Estimated by a model fitted to DFT

ML-predicted HSE06 run on β-Ga2O3 (space group C2/m), Li on Ga's site next to interstitial O finished: binding energy (positive if they attract) (Li_Ga(-2) + O_i(-2) → Li_Ga–O_i(-4)) = -1.02 eV
ML-HSE06 run on Si2N2O (space group Cmc21), Hf on Si's site next to interstitial K finished: binding energy (positive if they attract) (Hf_Si(0) + K_i(-1) → Hf_Si–K_i(-1)) = 1.43 eV
ML-predicted HSE06 run on 3C-SiC (space group F-43m, no. 216), Pd(C)–C(i) pair finished: binding energy (positive if they attract) (between neutral defects) = 2.8 eV
ML-predicted HSE06 run on monoclinic HfO2 (space group P2_1/c, no. 14), Ti(Hf)–Cu(i) pair finished: binding energy (positive if they attract) (Ti_Hf(0) + Cu_i(+2) → Ti_Hf–Cu_i(+2)) = 0.39 eV
estimated HSE06 run on diamond cubic Si (space group Fd-3m), interstitial O next to interstitial vanadium (V, which isn't a vacancy) finished: binding energy (positive if they attract) (Fermi level at the conduction band's bottom) = 0.66 eV
ML-HSE06 run on bixbyite In2O3 (space group Ia-3, no. 206), Sr(In)–Ti(In) pair finished: binding energy (positive if they attract) (Sr_In(0) + Ti_In(+1) → Sr_In–Ti_In(+1)) = 0.42 eV
ML-HSE06 run on wurtzite GaN (space group P63mc), vacancy of N next to interstitial Cr finished: binding energy (positive if they attract) (between neutral defects) = 2.5 eV
ML-HSE06 run on α-Al2O3, Cl(O)–Li(Al) pair finished: binding energy (positive if they attract) (Cl_O(+1) + Li_Al(0) → Cl_O–Li_Al(+1)) = 1.72 eV
ML-predicted HSE06 run on wurtzite AlN (space group P6_3mc, no. 186), Li(Al)–Be(i) pair finished: binding energy (positive if they attract) (Li_Al(-1) + Be_i(+2) → Li_Al–Be_i(+1)) = 2.78 eV
ML-HSE06 run on diamond-cubic Ge (space group Fd-3m), interstitial Cr next to interstitial Mn finished: binding energy (positive if they attract) (between neutral defects) = 0.93 eV
ML-predicted HSE06 run on wurtzite ZnO (space group P6_3mc, no. 186), Ag(Zn)–Sr(Zn) pair finished: binding energy (positive if they attract) (between neutral defects) = 0.1 eV
ML-estimated HSE06 run on ordered Hf0.5Zr0.5O2 (space group Pc, no. 7), Ge(Hf)–F(i) pair, alloy with ordered site occupancy finished: binding energy (positive if they attract) (Ge_Hf(0) + F_i(+1) → Ge_Hf–F_i(+1)) = 0.51 eV
surrogate HSE06 run on alpha-quartz GeO2 (space group P3_121, no. 152), W(Ge)–Ni(i) pair finished: binding energy (positive if they attract) (between neutral defects) = 0.47 eV
ML-HSE06 run on zinc-blende GaAs (space group F-43m, no. 216), Nb(Ga)–O(As) pair finished: binding energy (positive if they attract) (Nb_Ga(0) + O_As(+1) → Nb_Ga–O_As(+1)) = 0.89 eV
surrogate HSE06 run on 2H-WSe2 (space group P6_3/mmc, no. 194), Ag(W)–O(Se) pair finished: binding energy (positive if they attract) (between neutral defects) = 0.54 eV
estimated HSE06 run on anatase (TiO2), Lu(Ti)–Zn(Ti) pair finished: binding energy (positive if they attract) (Lu_Ti(+1) + Zn_Ti(0) → Lu_Ti–Zn_Ti(+1)) = 0.71 eV